Calculated results with some random noise added

We ran approximate r2SCAN on interstitial Ge diffusion in Y2O3 (space group Ia-3) (bixbyite, charge +4) and found that its migration barrier (in all three dimensions) is 1.49 eV.
We ran approximate HSE06 on S at a site normally held by Si and one S atom in place of a host Si atom on neighbouring sites in diamond cubic Si (space group Fd-3m) and found that its binding energy for E_F pinned at the conduction band's bottom is 1.89 eV.
When the interstitial Pt atom, q = 0 in hafnon, HfSiO4 is calculated with approximate r2SCAN, the kinetic barrier to long-range diffusion (along [0 0 1]) is 0.7 eV.
When an O atom occupying a N site paired with a missing Si atom in sinoite (Si2N2O) is calculated with approximate HSE06 (remark: O_N–v_Si can rearrange into a lower defect; v_Si(-3) may not be converged; v_Si can rearrange into a lower defect), the energy lowering upon pairing, O_N(+1) + v_Si(-3) → O_N–v_Si(-2) is 4.51 eV.
We ran approximate HSE06 on the O_N-O_N complex in wurtzite AlN and found that its binding energy of the -2 complex is 0.61 eV.
We ran approximate HSE06 on a nearest-neighbor pair of interstitial H and N substituting for Ge in germanium (remark: N_Ge–H_i(-1) may not be converged) and found that its 0/-1 level, VBM-referenced is 0.82 eV.
When Sn on Hf's site next to interstitial F in monoclinic HfO2 is calculated with approximate HSE06 (remark: Sn_Hf–F_i can rearrange into a lower defect; F_i can rearrange into a lower defect), the binding energy of the pair in charge state -1 is -0.05 eV.
When La_int(+3) in GaN (space group P63mc) (wurtzite) is calculated with approximate HSE06 (remark: In r2SCAN a form with the displaced host atom further from the guest, or the host further rearranged, lies up to 0.8 eV below the lowest compact form), the energy barrier for diffusion (excluding formation) (within the (0 0 1) plane) is 0.93 eV.
When a nearest-neighbor pair of a H atom at an interstitial site and a H interstitial in 4H-SiC is calculated with approximate HSE06, the thermodynamic charge transition level (+2/0) from the valence band is 0.53 eV.
We ran approximate HSE06 on Re on the Mo sublattice next to the V_Mo defect in 2H-MoS2 (remark: the donor level of Re_Mo is probably too deep) and found that its binding energy (positive if they attract) (Re_Mo(+1) + v_Mo(-2) → Re_Mo–v_Mo(-1)) is 1.12 eV.
When Ru in interstitial configuration in charge state +3 in wurtzite ZnO (unpaired electrons: 1) is calculated with approximate HSE06 (remark: The search reached its limit of time before it had tried every likely hop, so a lower path is likelier than usual), the activation energy for migration (in all three dimensions) is 1.53 eV.
When Zn occupying one Sn site next to substitutional Ga on the Sn site in rutile SnO2 (space group P42/mnm) is calculated with approximate HSE06 (remark: the host may rearrange around Ga_Sn–Zn_Sn(-1)), the E(-1/-2) − E_VBM is 1.82 eV.
When a complex of La on the Zr site and a H_i interstitial in HfZrO4 (space group Pc) (an ordered alloy) is calculated with approximate HSE06, the binding energy (attraction positive) for La_Zr(-1) + H_i(+1) → La_Zr–H_i(0) is 0.25 eV.
We ran approximate HSE06 on a single Sn atom replacing Si as a nearest neighbour of a vacant O site in low quartz (SiO2) and found that its association energy for Sn_Si(-1) + v_O(0) → Sn_Si–v_O(-1) is 1.96 eV.
When vacancy-mediated zirconium diffusion in Al2O3 (space group R-3c) (corundum, on Al's site, paired with a vacancy of Al, charge -2) is calculated with approximate r2SCAN, the migration barrier (in all three dimensions) is 3.05 eV.
We ran approximate HSE06 on the nearest-neighbour pair of a vacancy left by a missing As atom and a single B vacancy in zinc-blende BAs (remark: v_As–v_B(-2) can rearrange into a lower defect; v_As–v_B can rearrange into a lower defect; v_As(-1) can rearrange into a lower defect) and found that its fixed-charge binding energy for v_As(-1) + v_B(-1) → v_As–v_B(-2) is 2.98 eV.
We ran approximate r2SCAN on Zr migration by the interstitial mechanism in BN (space group F-43m) (zinc-blende, charge +4) (remark: In r2SCAN a form with the displaced host atom further from the guest, or the host further rearranged, lies up to 0.6 eV below the lowest compact form) and found that its migration barrier (in all three dimensions) is 4.05 eV.
When the nearest-neighbour configuration of a vacant O site and the Ge_Zr substitutional defect in monoclinic ZrO2 is calculated with approximate HSE06, the E(-1/-2) − E_VBM is 4.78 eV.
When Al substituting Ga and migrating via a Ga vacancy [-3] in zinc-blende GaAs is calculated with approximate HSE06, the migration barrier (in all three dimensions) is 2.4 eV.
We ran approximate HSE06 on the Sn_Ga-V_Zn complex in InGaZnO4 (space group P2/m) (an ordered alloy) (remark: the host may rearrange around Sn_Ga–v_Zn(+2); a lower state of Sn_Ga–v_Zn(+2) may be missing) and found that its +2/-1 charge-state transition energy above the VBM is 0.61 eV.
We ran approximate HSE06 on the V_Si-O_i complex in β-Si3N4 (space group P63/m) (remark: v_Si–O_i(0) can rearrange into a lower defect; v_Si–O_i(-1) can rearrange into a lower defect; v_Si–O_i can rearrange into a lower defect) and found that its 0/-1 level, VBM-referenced is 1.02 eV.
We ran approximate HSE06 on N substituting for O in zircon, ZrSiO4 (remark: the host may rearrange around N_O(+4)) and found that its ε(+4/+2) − E_V is 1.02 eV.
We ran approximate HSE06 on La on Ca's site next to Y on Ca's site in fluorite CaF2 (remark: the host may rearrange around La_Ca–Y_Ca(0); the host may rearrange around La_Ca–Y_Ca(-1)) and found that its transition level for 0/-1 relative to the VBM is 8.33 eV.
We ran approximate HSE06 on a missing La atom in rhombohedral LaAlO3 (space group R-3c) and found that its location of ε(-1/-2) above the valence band edge is 1.14 eV.